Surrogate-model predictions

We ran estimated r2SCAN on C substituting P and migrating via a P vacancy in charge state -2 in zinc-blende InP and found that its rate-limiting migration barrier is 2.08 eV.

When a complex of a F_i interstitial and an O_i interstitial in monoclinic ZrO2 (P21/c) is calculated with estimated HSE06, the energy released by the reaction F_i(0) + O_i(+1) → F_i–O_i(+1) is 1.04 eV.

We ran ML-estimated HSE06 on the Co interstitial [+1] in Cu2O (cuprite) and found that its kinetic barrier to long-range diffusion is 0.64 eV.

We ran ML-HSE06 on substitutional Cd on the Sn site as a nearest neighbour of a vacancy on the O sublattice in litharge-type SnO and found that its E_B (neutral) is 0.92 eV.

When Nb on Ca's site next to Y on Ca's site in CaF2 (Fm-3m) is calculated with ML-predicted HSE06, the fixed-charge binding energy (q = +3) is -0.51 eV.

When interstitial Ni paired with an O_i interstitial in monoclinic HfO2 is calculated with estimated HSE06, the binding energy of the complex formed via Ni_i(+3) + O_i(0) → Ni_i–O_i(+3) is 0.29 eV.

When a complex of Se in place of one O atom and substitutional Y on the Ge sublattice in quartz-type GeO2 is calculated with ML-estimated HSE06 (remark: shallow levels aren't counted), the charge transition level (+2/+1) below the conduction band minimum is 4.12 eV.

When In migration by the interstitial mechanism in Si2N2O (Cmc21) (orthorhombic, charge +3) is calculated with ML-HSE06, the migration barrier is 0.96 eV.

We ran ML-predicted HSE06 hybrid DFT on La on Si's site next to vanadium (V, which isn't a vacancy) on Si's site in 4H-SiC (P63mc) (remark: shallow levels aren't counted) and found that its double acceptor level (-/2-) below Ec is 0.46 eV.

When the first-neighbour pair formed by Mo substituting for Al and the V_Al defect in wurtzite AlN (P63mc) is calculated with ML-predicted HSE06 (remark: shallow levels aren't counted), the +3/+2 transition level relative to the CBM (downward) is 5.56 eV.

We ran estimated HSE06 on the Al_Ce-Cl_O pair in cubic CeO2 and found that its pair binding energy at total charge 0 is 1.32 eV.

When La at a Si site paired with an extra, interstitial O atom in β-Si3N4 is calculated with ML-HSE06, the binding energy for E_F pinned at the valence band's top is 1.44 eV.

When the nearest-neighbour pair of the N-on-B substitution and Ga substituting for B in hexagonal BN is calculated with ML-HSE06 (remark: shallow levels aren't counted), the location of ε(0/-1) above the valence band edge is 4.55 eV.

We ran surrogate HSE06 on one Ta atom in place of a host W atom paired with the Mo_W substitutional defect at nearest-neighbour distance in 2H-WSe2 (P63/mmc) and found that its binding energy for E_F pinned at the conduction band's bottom is -0.16 eV.

We ran ML-HSE06 on a complex of an interstitial Na atom and F at a site normally held by O at nearest-neighbour separation in low quartz (SiO2) and found that its binding energy of the pair in charge state 0 is 1.71 eV.

We ran ML-estimated r2SCAN on Ta migration by the vacancy mechanism in TiC (Fm-3m) (rock-salt, on C's site, paired with a vacancy of C) and found that its diffusion barrier is 4.98 eV.

When substitutional tellurium on the arsenic sublattice paired with substitutional tungsten on the aluminum sublattice in cubic AlAs is calculated with ML-HSE06, the binding energy at E_F = mid-gap is 0 eV.

When a Si_Ga substitution paired with a Be interstitial in wurtzite GaN (P63mc) is calculated with ML-estimated HSE06 (remark: shallow levels aren't counted), the ε(+3/+1) above the valence band maximum is 2.81 eV.

We ran ML-HSE06 on interstitial Sb diffusion in BAs (F-43m) (zinc-blende, charge +1) and found that its migration barrier is 1.91 eV.

We ran estimated HSE06 on substitutional Ag on the Zr site and Y substituting for Hf on neighbouring sites in HfZrO4 (Pc) (an ordered alloy) and found that its binding energy (positive if they attract) (Ag_Zr(-3) + Y_Hf(-1) → Ag_Zr–Y_Hf(-4)) is -0.3 eV.

We ran ML-HSE06 on the Ti interstitial carrying total charge 0 in hafnon, HfSiO4 and found that its rate-limiting migration barrier is 0.8 eV.

We ran estimated HSE06 on substitutional Cl on the Te sublattice next to a H interstitial in ZnTe (F-43m) and found that its binding energy evaluated at mid-gap is 1.06 eV.

We ran ML-predicted r2SCAN on Cd substituting Sc and migrating via a Sc vacancy with charge -4 in Sc2O3 (Ia-3) (bixbyite) and found that its energy barrier for diffusion (excluding formation) is 2.39 eV.

When interstitial Pt atoms in the 0 charge state in zircon, ZrSiO4 is calculated with ML-r2SCAN, the migration barrier is 0.33 eV.